a-Al0.65La0.2Si0.09Ti0.06O1.58 | ML-r2SCAN (remark: a learned potential made the glass) | formation energy -3.27 eV/atom
amorphous silicon tantalum aluminum oxynitride (Ta/(Si+Ta+Al) = 0.2, Al/(Si+Ta+Al) = 0.05, N/(N+O) = 0.06) | ML-r2SCAN (remark: a learned potential made the glass) | formation energy -2.78 eV/atom
amorphous silicon titanium aluminum oxynitride (Ti/(Si+Ti+Al) = 0.12, Al/(Si+Ti+Al) = 0.09, N/(N+O) = 0.29) | ML-r2SCAN (remark: a learned potential made the glass) | formation energy -2.32 eV/atom
amorphous silicon lanthanum oxynitride (La/(Si+La) = 0.04, N/(N+O) = 0.4) | ML-r2SCAN (remark: a learned potential made the glass) | formation energy -2.10 eV/atom
a-As0.28Te0.72 | ML-r²SCAN+D3 (remark: a learned potential made the glass) | formation energy 0.12 eV/atom
a-Mg0.87La0.11Si0.02O1.07 | ML-r2SCAN (remark: a learned potential made the glass) | formation energy -2.86 eV/atom
a-Ga0.4Si0.07Sb0.33S0.2 | ML-r²SCAN+D3 (remark: a learned potential made the glass) | formation energy -0.23 eV/atom
a-Ga0.25Si0.16Te0.07Se0.52 | ML-r²SCAN+D3 (remark: a learned potential made the glass) | formation energy -0.44 eV/atom